Estimates, from a fitted model

# ML-estimated formation enthalpy [eV/atom]; ML-estimated total thermal conductivity [W/mK]; ML-estimated bulk modulus [GPa]
Ba1 Zn13 is -0.17 29.7 71
Mo<sub>1.67</sub>Pt<sub>1.33</sub> is -0.28 18.5 296
Ge1 Nd6 Te10 is -1.49 0.68 55
H2 O2 Sr1 (P-3m1, No. 164) is -2.01 8.5 31.4
Ce3 Pt4 is -1.13 2.92 110
ScI3 is -1.40 1.24 13.9
H2 K2 O5 Se1 is -1.42 1.12 23.0
Ca1 N2 P1 is -1.19 8.6 121
Cl6 Li2 Ti1 is -1.91 1.19 18.4
Cs3 H6 Ho1 is -0.42 1.52 13.6
Bi1 Mn1 Nb5 S7 is -1.12 1.97 92
Br9 C7 is 0.16 1.72 10.0
Lu2 O7 Pt1 Sm2 is -3.25 1.91 170
Mn1 P2 S6 is -0.50 4.27 24.7
Mn1 O1 Rb1 is -1.40 3.07 33.1
Ti1 Tm2 is -0.06 9.4 55